Rough figures, taken from calculations and perturbed at random

With approximate HSE06, we obtain for a complex of Ge replacing a Zr atom and a Nb atom occupying a Zr site in monoclinic ZrO2 a defect-pair binding energy for Ge_Zr(0) + Nb_Zr(+1) → Ge_Zr–Nb_Zr(+1) of 0.34 eV.

With approximate r2SCAN, we obtain for interstitial Pd diffusion in GaP (F-43m) (zinc-blende, charge 0) a diffusion barrier (in all three dimensions) of 0.24 eV.

With approximate HSE06, we obtain for the N_O-N_O complex in β-Ga2O3 a binding energy of the neutral pair of 1.53 eV.

Calculations on Sr on Hf's site next to Ta on Hf's site in polar orthorhombic HfO2 with approximate HSE06 (remark: some electrons of Sr_Hf–Ta_Hf(-5) may be the host's own; Sr_Hf–Ta_Hf(-5) may not be converged; some electrons of Sr_Hf–Ta_Hf(-6) may be the host's own; Sr_Hf–Ta_Hf(-6) may not be converged) yield a thermodynamic -5/-6 level above the valence band of 5.94 eV.

With approximate HSE06, we obtain for the F_N-Fe_Ga complex in wurtzite GaN a fixed-charge binding energy (q = +1) of 1.98 eV.

Calculations on Ca on the Al sublattice in the first coordination shell of the Zr-on-Al substitution in 2H-AlN with approximate HSE06 yield a neutral binding energy of 3.85 eV.

With approximate r2SCAN, we obtain for Mn_i, q = +2 in WS2 (bulk 2H, unpaired electrons: 5) a migration energy (within the (0 0 1) plane) of 0.57 eV.

Calculations on the B monovacancy as a nearest neighbour of the H_i defect in zinc-blende BAs with approximate HSE06 yield a -1/-2 charge-state transition energy above the VBM of 1.22 eV.

With approximate HSE06, we obtain for aluminum on the zirconium site next to a N_O substitution in HfZrO4 (Pc) (an ordered alloy) a charge-conserving binding energy for Al_Zr(-1) + N_O(0) → Al_Zr–N_O(-1) of 1 eV.

Calculations on the Al_Mg-V_Mg pair with charge -1 in MgO (Fm-3m) (rock-salt) with approximate r2SCAN yield a migration energy (in all three dimensions) of 2.16 eV.

With approximate HSE06, we obtain for a vacancy on the O sublattice paired with a single H interstitial at nearest-neighbour distance in A-La2O3 (remark: the atom fills the vacancy) a stabilization energy of the pair in v_O(+2) + H_i(-1) → v_O–H_i(+1) of 1.74 eV.

With approximate HSE06, we obtain for the Bi_Si-V_Si pair [0] in 3C-SiC (unpaired electrons: 1) (remark: The lowest form's or the saddle's largest moves, in the smaller cell and then in HSE06, add up to over 0.8 Å, so HSE06's value is less sure) an energy barrier for diffusion (excluding formation) (in all three dimensions) of 5.87 eV.